{"formula": "Pd2CdB2(0 0 1) slab", "sg": "I4/mmm", "xc": "ML-r²SCAN", "WF [eV]": 3.63}
{"formula": "ZnHf5S3(10-10) slab", "sg": "P63/mcm", "xc": "ML-r²SCAN+rVV10", "WF [eV]": 3.89}
{"formula": "Ti3GeRh(2 0 1) slab", "sg": "Cmcm", "xc": "ML-r²SCAN", "WF [eV]": 4.18}
{"formula": "AuPtPdNiCu4(0 0 1) slab", "sg": "C2/m", "xc": "ML-r²SCAN", "WF [eV]": 4.88}
{"formula": "RhRuFeGe(1 1 0) slab", "sg": "F-43m", "xc": "ML-r²SCAN", "WF [eV]": 4.73}
{"formula": "Tc9Sr7O27(0001) slab", "sg": "P-31m", "xc": "ML-r²SCAN", "WF [eV]": 3.95}
{"formula": "GaInMgCa(1 1 0) slab", "sg": "F-43m", "xc": "ML-r²SCAN", "WF [eV]": 3.49}
{"formula": "IrCoZr2(0 1 0) slab", "sg": "Amm2", "xc": "ML-r²SCAN", "WF [eV]": 3.96}
{"formula": "TiScTe3(1 0 0) slab", "sg": "C2/m", "xc": "ML-r²SCAN+rVV10", "WF [eV]": 4.74}
{"formula": "Y8Ge3SeS4(0001) slab", "sg": "R-3m", "xc": "ML-r²SCAN", "WF [eV]": 4.03}
{"formula": "In2AgPr(10-14) slab", "sg": "R-3m", "xc": "ML-r²SCAN", "WF [eV]": 3.66}
{"formula": "Ag4Rh2Li3(01-11) slab", "sg": "P-3m1", "xc": "ML-r²SCAN", "WF [eV]": 3.72}